ML estimates for real and hypothetical materials

crystal & functional & interface energy [J/m²] \\
\hline
NbPd$_{3}$/InGaAs$_{2}$ (001) Schottky contact & ML-r2SCAN & 0.55 \\
RhO2 on α-Ga2O3(0001) & ML-r2SCAN & 1.42 \\
Ni on AlGaAs2(110) & ML-r2SCAN & 0.79 \\
Pt$_{2}$Si/GaN (000$\bar{1}$) Schottky contact & ML-r2SCAN & 1.43 \\
Lu/3C-SiC (001) Schottky contact & ML-r2SCAN & 0.75 \\
NbIr/GaAs (110) Schottky contact & ML-r2SCAN & 0.97 \\
MgPd/CdZnTe$_{2}$ (001) Schottky contact & ML-r2SCAN & 0.42 \\
Sc3CoC4 on CdS(10-10) & ML-r2SCAN & -1.17 \\
NiGe/GaAs (001) Schottky contact & ML-r2SCAN & 1.19 \\
V$_{3}$Sb/InP (001) Schottky contact & ML-r2SCAN & 0.28 \\
IrTe$_{2}$/Si (111) Schottky contact, with segregated As & ML-r2SCAN & 0.15 \\
α-FeSi$_{2}$/GaP (001) Schottky contact & ML-r2SCAN & 1.65 \\
VNi$_{2}$Ga/GaN (000$\bar{1}$) Schottky contact & ML-r2SCAN & 1.56 \\
VSn$_{2}$/6H-SiC (0001) Schottky contact & ML-r2SCAN & 1.60 \\
Ca$_{2}$In/6H-SiC (000$\bar{1}$) Schottky contact & ML-r2SCAN & 1.41 \\
TiAl$_{2}$/ZnSe (001) Schottky contact & ML-r2SCAN & 0.68 \\
Ta$_{2}$Se/GaAs (110) Schottky contact & ML-r2SCAN & 0.36 \\
Sc$_{3}$Si$_{5}$/ZnO (0001) Schottky contact & ML-r2SCAN & -4.64 \\
ScPt/GaN (000$\bar{1}$) Schottky contact & ML-r2SCAN & 0.80 \\
TaPd3 on InAs(110) & ML-r2SCAN & 0.57 \\
ZrB$_{2}$/Si (001) Schottky contact, with segregated Zr & ML-r2SCAN & 1.46 \\
Sc5Sn3 on 3C-SiC(001) & ML-r2SCAN & 1.64 \\
V$_{3}$Pt/ZnO (10$\bar{1}$0) Schottky contact & ML-r2SCAN & 0.99 \\
LaPt$_{2}$/Ge (001) Schottky contact & ML-r2SCAN & 0.14 \\